However they are worded, all statements below give machine-learned estimates of the named method's results, not calculations or measurements. Some random noise has been added.

Using estimated HSE06, we find that the pair binding energy for the nearest-neighbour configuration of substitutional H on the C site and Zn at an interstitial site in 4H-SiC (remark: all defects neutral) is about 4.4 eV.
For Au(001) on aluminium diboride-type ScB2(10-11) with Cr at 0.62 monolayer coverage between them (remark: this method has passed no lab check, and failed one on pairs that react), the estimated r2SCAN+rVV10 interfacial work of separation is 3.4 J/m².
Note on Al at a site normally held by Si at the junction of MoB and SiGe(001) (remark: an idealized interface): interface segregation energy (referenced to the dopant inside the semiconductor, negative if the best interface site attracts it) with estimated r2SCAN is -1.1 eV.
Question: For one Sc atom in an interstitial position located at the SiGe(110)/RhGa boundary (remark: an idealized interface), what is the energy of segregation (dopant at the optimal interface site minus dopant in the semiconductor) in estimated r2SCAN? Answer: -3.24 eV.
For Au(001) bonded to TaN-ended Ta2N(10-11) (ε-Fe2N structure) with an amount of Cl equivalent to 1/3 ML in between (remark: this method has passed no lab check, and failed one on pairs that react), estimated r2SCAN+rVV10 gives the interfacial work of separation as 1.1 J/m2.
Going by estimated HSE06, the neutral-pair binding energy (positive when the pair is more stable than its separate neutral parts) for Bi occupying one S site adjacent to one Sb atom in place of a host S atom in monolayer MoS2 should be about 0.07 eV.
For reference, the estimated HSE06 neutral-pair binding energy (positive when the pair is more stable than its separate neutral parts) for the nearest-neighbour configuration of an extra Nb atom between lattice sites and interstitial Ag in silicon is about 0.42 eV.
For a vacant site bordered by four Sn in substitutional positions in Si (Fd-3m) after capturing an interstitial Ru atom (remark: all defects neutral), the estimated HSE06 interstitial trapping energy is 1.89 eV.
Evaluating the pair stabilization energy (energy saved by combining two neutral defects into a neutral complex) for a vacant O site next to the Te_O substitutional defect in rutile GeO2 with estimated HSE06 gives about 1.14 eV.
Estimated r2SCAN+rVV10 puts the relaxed separation energy per unit area for the interface between W(110) and B-type pentoxide-type Nb2O5(110) containing an amount of O equivalent to 0.15 ML (remark: this method failed a lab check: a work of adhesion's change between two substrates) at about 1.5 J/m2.
